ML-r²SCAN+rVV10 gives Li(110) on N-ended Ta2N(11−21) (ε-Fe2N structure) (remark: this method failed a lab check) an interfacial cleavage energy of 2.08 J m⁻².
ML-r²SCAN+rVV10 predicts that TiN(001) in contact with WSi2(101) (remark: this method failed a lab check) has an interfacial cleavage energy of 1.81 J m⁻².
ML-r²SCAN+rVV10 gives Ir(001) on MoC(10−10) (tungsten carbide structure) (remark: this method failed a lab check) an interfacial cleavage energy of 5.70 J m⁻².
ML-r²SCAN+rVV10 predicts that In(101) in contact with β-gallia-type Ga2O3(100) (remark: this method failed a lab check) has an interfacial cleavage energy of 0.47 J m⁻².